Within ML-HSE, HgHPb2F7 in No. 11 is found to have an estimated E_g of 4.49 eV.
Within ML-HSE, Cu-site Tm in AlCu2BTe4 in No. 82 (remark: further charges may be stable; 4f levels left out) is found to have a (0/−) acceptor level above the valence band of 1.46 eV.
Within ML-r²SCAN, the (1 2 1) surface of Fe4ZrSi2 in No. 58 is found to have a workfunction of 4.36 eV.
Within ML-r²SCAN, PtCo6ZnNbTi in No. 139 is found to have an estimated E_g of 0.00 eV.
Within ML-r2SCAN with HSE06 band edges, Mg on O's site in SrMgTiO4 in Cm (remark: further charges may be stable) is found to have a (0/−) acceptor level above the valence band of 3.79 eV.
Sr-site La in Al2SrS4 in No. 70 was studied in ML-HSE (remark: further charges may be stable), where its (+/0) donor level above the valence band equals 3.79 eV.
Within ML-r2SCAN+U, Ba6Zn2Mo4S9O9 in C2 is found to have an incompressibility of 61 GPa.
Within ML-r²SCAN, a neutral Se vacancy in Ga4Ge3SiSe4 in No. 166 (Se-rich) is found to have an energy of formation of 3.24 eV.
Within ML-r²SCAN, Ge2V2O7 in No. 15 (remark: without LO-TO splitting) is found to have a highest optical phonon frequency at Γ of 934 cm-1.
The (0 1 0) surface of Mn6NaHS4O11 in No. 2 was studied in ML-r²SCAN, where its E_vac − E_VBM equals 4.60 eV.
Within an ML model of a dielectric-dependent hybrid+SOC, the SrTi0.75Ge0.25O3/AgTaO3 heterojunction on KTa0.25Nb0.75O3(001) (remark: this method failed a lab check) is found to have a ΔE_c (AgTaO3 relative to SrTi0.75Ge0.25O3) of 0.08 eV.
Within ML-DD-RSH-CAM, Al on Zn's site in Sc3ZnAlS7 in P63 (remark: further charges may be stable) is found to have a (0/−) acceptor level above the valence band of 2.88 eV.